Surrogate-model predictions

film of hexagonal Ti (0001) on cubic CdF2 (111) by ML-r²SCAN+rVV10 (remark: this method failed a lab check: work of separation) -> interfacial work of separation 3.02 J/m²
Pnma PbCl2(001) on P6322 BaAl2O4(0001) by ML-r²SCAN+rVV10 -> interfacial work of separation 0.93 J/m²
Fm-3m TaN(100) on P6/mmm TiB2(0001) by ML-r²SCAN+rVV10 -> interfacial work of separation 4.47 J/m²
film of orthorhombic Ag3Sn (021) on hexagonal Hf (10-11) by ML-r²SCAN+rVV10 -> interfacial work of separation 2.96 J/m²
film of AlB2-type ThNi2 (10-10) on rutile IrO2 (100) by ML-r²SCAN+rVV10 -> interfacial work of separation 4.56 J/m²
Pnma PdGe(011) on Fm-3m Tl2PtCl6(111) by ML-r²SCAN+rVV10 (remark: this method failed a lab check: work of separation) -> interfacial work of separation 0.63 J/m²
Pb(001) on Ti-ended Ti3AlC2(0001) (312 MAX structure) by ML-r²SCAN+rVV10 (remark: this method has passed no lab check, and failed one on pairs that react) -> interfacial work of separation 2.47 J/m²
film of cubic LiZn (111) on cubic La (111) by ML-r²SCAN+rVV10 -> interfacial work of separation 1.45 J/m²
film of orthorhombic TiSi (110) on cubic InP (110) by ML-r²SCAN+rVV10 (remark: this method failed a lab check: work of separation) -> interfacial work of separation 1.53 J/m²
P41212 Ti5Si4(001) on Pm-3m SrHg(110) by ML-r²SCAN+rVV10 -> interfacial work of separation 1.83 J/m²
film of cubic LaPt2 (110) on C15 LuIr2 (100) by ML-r²SCAN+rVV10 -> interfacial work of separation 3.29 J/m²
Pn-3m SiC2N4(100) on P42/mnm MnF2(110) by ML-r²SCAN+rVV10 -> interfacial work of separation 1.19 J/m²
La (111) coating on BN (110) (zinc blende structure) by ML-r²SCAN+rVV10 (remark: this method failed its lab check) -> interfacial work of separation 1.77 J/m²
film of rhombohedral Ni3S2 (10-11) on hexagonal Tm (10-10) by ML-r²SCAN+rVV10 -> interfacial work of separation 3.42 J/m²
Fm-3m ThGe(100) on P6/mmm YCo5(0001) by ML-r²SCAN+rVV10 -> interfacial work of separation 3.31 J/m²
R-3m Sb2Te3(0001) on P-3m1 SrMg2Sb2(0001) by ML-r²SCAN+rVV10 -> interfacial work of separation 0.38 J/m²
film of C15 MgCu2 (111) on trigonal CaMg2Bi2 (10-11) by ML-r²SCAN+rVV10 (remark: this method failed a lab check: work of separation) -> interfacial work of separation 1.38 J/m²
Cr (110) coating on S-terminated Ti2SC (0001) (211 MAX type) by ML-r²SCAN+rVV10 (remark: this method has passed no lab check, and failed one on pairs that react) -> interfacial work of separation 2.77 J/m²
film of MoSi2-type TaNi2 (110) on α-Ti3AlC2 (0001) by ML-r²SCAN+rVV10 -> interfacial work of separation 4.6 J/m²
film of tetragonal TiGa3 (112) on CrB-type TaB (010) by ML-r²SCAN+rVV10 -> interfacial work of separation 4.19 J/m²
Fm-3m CaS(100) on P-3m1 La2O2S(01-11) by ML-r²SCAN+rVV10 -> interfacial work of separation 0.96 J/m²
film of bcc Na (110) on bcc K (100) by ML-r²SCAN+rVV10 -> interfacial work of separation 0.27 J/m²
P42/mnm IrO2(110) on Pm-3m TmIn3(100) by ML-r²SCAN+rVV10 -> interfacial work of separation 3.77 J/m²
R-3m Ti5Al2C3(0001) on Cmcm BaCu4S3(010) by ML-r²SCAN+rVV10 (remark: this method failed a lab check: work of separation) -> interfacial work of separation 2.82 J/m²